# A fitted model's guesses for real and hypothetical materials (not first-principles results)

crystal & space group & theory & remark & result \\
\hline
InMoO4Zn & No. 74 & ML-r2SCAN+U & - & rigidity modulus 57 GPa \\
MgAl2SiN4 & Pmn21 & ML-r2SCAN & - & electronic part of the relative permittivity (ε$_{el}$) 4.13 \\
amorphous Al83La17 oxynitride with 14% N & - & ML-r2SCAN & a learned potential made the glass & formation energy per atom -2.93 eV atom⁻¹ \\
GdY$_{17}$Ga$_{6}$O$_{36}$ & Cm, No. 8 & ML-r2SCAN & - & hole effective mass 5.9 m0 \\
stack with Ac oxide between amorphous SiO$_{2}$ and amorphous HfO$_{2}$ at a coverage of 3.6×10¹⁴ cations/cm² & - & ML-r2SCAN & a learned potential made the glass; this method failed a lab check; the HfO2 is largely crystalline & V$_{th}$ shift -0.599 V \\
Y$_{2}$RhSbO$_{7}$ & Imma, No. 74 & ML-r2SCAN & without LO-TO splitting & top zone-centre optical mode 754 cm⁻¹ \\
La3ZrAl3VZn4Pd12 & F-43m & ML-r2SCAN & - & estimated VBM–CBM gap 0.00 eV \\
(010)-oriented SrPd$_{4}$As$_{2}$ surface & Cmmm, No. 65 & an ML model of the study of adsorption in HSE06 (starting from r2SCAN's structures) & - & E$_{ads}$ of CO (HSE06) -0.64 eV \\